Predictions of a model fitted to DFT for real and hypothetical materials

| compound | space group | method | net magnetization [μB/atom] |
|---|---|---|---|
| Cu2CdSn3S8 | R-3m | ML-r2SCAN+rVV10 | 0.00 |